- Mg0.375Hg0.625Se/ZnTe interface, pseudomorphic on ZnTe(001): ML-HSE06+SOC (remark: this method failed a lab check) ΔEc (second layer relative to the first layer) 1.63 eV
- Hg0.4375Zn0.5625S/Al0.5625Ga0.4375As0.4375Sb0.5625 on In0.8125Ga0.1875P(001): ML-HSE06+SOC (remark: this method failed a lab check) ΔEc (second layer relative to the first layer) 1.05 eV
- In0.6875Al0.3125As/In0.8125Al0.1875As0.9375P0.0625 on InAs(001): ML-HSE06+SOC (remark: this method failed a lab check) ΔEc (second layer relative to the first layer) -0.12 eV
- Ga0.875In0.125As/Al0.875In0.125P interface, pseudomorphic on Si0.1875Ge0.8125(001): ML-HSE06+SOC (remark: this method failed a lab check) ΔEc (second layer relative to the first layer) -0.07 eV
- In0.9375Ga0.0625As0.6875P0.3125/InP interface, pseudomorphic on InP(001): ML-HSE06+SOC (remark: this method failed a lab check) ΔEc (second layer relative to the first layer) 0.33 eV
- Ga0.8125In0.1875As/In0.0625Al0.9375As0.5P0.5 interface, pseudomorphic on GaAs(001): ML-HSE06+SOC (remark: this method failed a lab check) ΔEc (second layer relative to the first layer) 0.13 eV
- Ga0.4375In0.5625As/GaAs interface, pseudomorphic on GaSb(001): ML-HSE06+SOC (remark: this method failed a lab check) ΔEc (second layer relative to the first layer) 0.14 eV
- In0.1875Al0.8125As/AlAs0.1875Sb0.8125 on InP(110): ML-HSE06+SOC (remark: this method failed a lab check) ΔEc (second layer relative to the first layer) -0.03 eV
- In0.3125Ga0.6875As0.875P0.125/GaSb0.75As0.25 interface, pseudomorphic on InAs(001): ML-HSE06+SOC (remark: this method failed a lab check) ΔEc (second layer relative to the first layer) 0.47 eV
- InAs0.625P0.375/In0.75Al0.25P on InP(001): ML-HSE06+SOC (remark: this method failed a lab check) ΔEc (second layer relative to the first layer) 0.63 eV
- AlSb0.3125As0.6875/Al0.5In0.5As interface, pseudomorphic on InP(001): ML-HSE06+SOC (remark: this method failed a lab check) ΔEc (second layer relative to the first layer) -0.26 eV
- Al0.4375In0.5625As/Cd0.8125Hg0.1875Se interface, pseudomorphic on CdSe(110): ML-HSE06+SOC (remark: this method failed a lab check) ΔEc (second layer relative to the first layer) -0.33 eV
- Si0.4375Ge0.5Sn0.0625/Ge0.78125Si0.21875 interface, pseudomorphic on Ge(110): ML-HSE06+SOC (remark: this method failed a lab check) ΔEc (second layer relative to the first layer) 0.07 eV
- Ga0.375Al0.625Sb/Ga0.4375In0.5625Sb interface, pseudomorphic on GaSb(001): ML-HSE06+SOC (remark: this method failed a lab check) ΔEc (second layer relative to the first layer) -0.59 eV
- AlAs0.4375Sb0.5625/In0.875Al0.125As0.3125P0.6875 on InP(001): ML-HSE06+SOC (remark: this method failed a lab check) ΔEc (second layer relative to the first layer) -0.60 eV
- Ge0.625Si0.375/AlP0.0625As0.9375 interface, pseudomorphic on In0.1875Ga0.8125As(110): ML-HSE06+SOC (remark: this method failed a lab check) ΔEc (second layer relative to the first layer) 0.27 eV
- Cd0.0625Mg0.9375S0.125Te0.875/Hg0.5Mg0.5S0.25Te0.75 interface, pseudomorphic on CdTe(001): ML-HSE06+SOC (remark: this method failed a lab check) ΔEc (second layer relative to the first layer) -1.16 eV
- In0.75Al0.25As0.5P0.5/Ga0.875In0.125As interface, pseudomorphic on In0.625Al0.375As(001): ML-HSE06+SOC (remark: this method failed a lab check) ΔEc (second layer relative to the first layer) -0.31 eV
- In0.1875Ga0.8125As0.625Sb0.375/Ga0.5In0.5As interface, pseudomorphic on In0.875Al0.125As(001): ML-HSE06+SOC (remark: this method failed a lab check) ΔEc (second layer relative to the first layer) -0.21 eV
- Ge0.25Si0.75/Ge0.46875Si0.53125 interface, pseudomorphic on Si0.75Ge0.25(110): ML-HSE06+SOC (remark: this method failed a lab check) ΔEc (second layer relative to the first layer) 0.09 eV
- In0.1875Al0.125Ga0.6875As0.625P0.375/In0.4375Al0.4375Ga0.125As on Si0.125Ge0.875(001): ML-HSE06+SOC (remark: this method failed a lab check) ΔEc (second layer relative to the first layer) -0.09 eV
- Ga0.75Al0.25As/AlSb0.625As0.375 interface, pseudomorphic on GaAs(110): ML-HSE06+SOC (remark: this method failed a lab check) ΔEc (second layer relative to the first layer) -0.34 eV
- In0.1875Ga0.8125As0.6875Sb0.3125/In0.375Ga0.625As0.9375P0.0625 interface, pseudomorphic on GaAs(110): ML-HSE06+SOC (remark: this method failed a lab check) ΔEc (second layer relative to the first layer) -0.17 eV
- Ga0.875In0.125As/In0.1875Al0.0625Ga0.75As0.8125P0.1875 interface, pseudomorphic on GaAs(001): ML-HSE06+SOC (remark: this method failed a lab check) ΔEc (second layer relative to the first layer) 0.12 eV